Rough figures, taken from calculations and perturbed at random

baddeleyite-type HfO2, Ti on Hf's site next to interstitial H / approximate HSE06 / ε(-2/-3) − E_V: 5.68 eV